1. monoclinic MnCo$_2$P$_2$O$_8$ in P2$_1$: ML-r2SCAN+U ΔE$_f$ -2.2 eV/atom
2. In(101) on Na2O(111) (antifluorite structure): ML-r2SCAN+rVV10 with HSE06 band edges Φ$_{Bn}$ 1.5 eV
3. CsYTe2 in R-3m, (10-14) surface: ML-RPBE nitrogen adsorption energy calculated with the RPBE functional 1.6 eV
4. Ga2Te5 in I4/m, Sb on Te's site: ML-r2SCAN+rVV10 with HSE06 band edges (remark: further charges may be stable) E(0/1−) - E$_{VBM}$ 0.4 eV
5. tetragonal Lu$_8$AlSi$_8$Ni$_3$ in P4/mmm: ML-DFT (PBEsol) bulk modulus 108 GPa
6. Pt in P63/mmc, dilute Zn solute: ML-DFT (r2SCAN) solution energy relative to the elemental solute -1.5 eV
7. GaSb$_{0.4375}$As$_{0.5625}$–Ga$_{0.125}$In$_{0.875}$P heterointerface on a (001) InP substrate: ML-HSE06 with spin–orbit coupling (remark: this method failed a lab check) valence band discontinuity ΔE$_v$ (positive if higher in GaAs$_{0.5625}$Sb$_{0.4375}$) 0.8 eV
8. orthorhombic SrSeO$_4$ in Pnnm: ML-hybrid DFT (HSE06) estimated band gap 5.8 eV